Compound & Symmetry & Case & Method & Result \\
\hline
Cs$_{5}$InAg$_{2}$Sn$_{3}$Te$_{8}$ & P$\bar{4}$m2, tetragonal & at 300 K & ML-r2SCAN+rVV10 & isotopically pure lattice thermal conductivity 0.322 W/(m K) \\
SrZr$_{2}$O$_{5}$ & Pnma, orthorhombic & at 300 K & ML-r2SCAN+U & isotopically pure lattice thermal conductivity 4.4 W/(m K) \\
KScMg$_{4}$Se$_{4}$Te$_{2}$ & Pc, monoclinic & temperature: 300 & ML-r2SCAN meta-GGA & mean lattice thermal conductivity with one isotope of each element at 300 K by the Boltzmann equation in r2SCAN 1.44 W/(m K) \\
AgGaGeSiP$_{4}$ & I$\bar{4}$, tetragonal & at 300 K & ML-r2SCAN meta-GGA & isotopically pure lattice thermal conductivity 11.3 W/(m K) \\
MnF$_{2}$ & P4$_{2}$/mnm, tetragonal & at 300 K & ML-r2SCAN meta-GGA & isotopically pure lattice thermal conductivity 7.3 W/(m K) \\
BaGa2SiSe6 & P1 & - & ML-r2SCAN meta-GGA & mean lattice thermal conductivity with one isotope of each element at 300 K by the Boltzmann equation in r2SCAN 0.76 W/(m K) \\
Ga$_{5}$Cr$_{3}$O$_{12}$ & P2$_{1}$/m, monoclinic & at 300 K & ML-r2SCAN+U & isotopically pure lattice thermal conductivity 17.3 W/(m K) \\
Ga$_{3}$YSc$_{4}$O$_{12}$ & Pm, monoclinic & - & ML-r2SCAN meta-GGA & mean lattice thermal conductivity with one isotope of each element at 300 K by the Boltzmann equation in r2SCAN 6.1 W/(m K) \\
beta-Na$_{2}$NpO$_{4}$ & - & at 300 K & ML-r2SCAN+U & isotopically pure lattice thermal conductivity 2.59 W/(m K) \\
AlCo$_{3}$BiO$_{6}$ & Pc, monoclinic & - & ML-r2SCAN meta-GGA & mean lattice thermal conductivity with one isotope of each element at 300 K by the Boltzmann equation in r2SCAN 3.6 W/(m K) \\
Na$_{3}$BS$_{3}$ & P2$_{1}$/c, monoclinic & at 300 K & ML-r2SCAN+rVV10 & isotopically pure lattice thermal conductivity 0.77 W/(m K) \\
Zn2PoTe & I-42d & temperature: 300 & ML-r2SCAN+rVV10 & mean lattice thermal conductivity with one isotope of each element at 300 K by the Boltzmann equation in r2SCAN 8.2 W/(m K) \\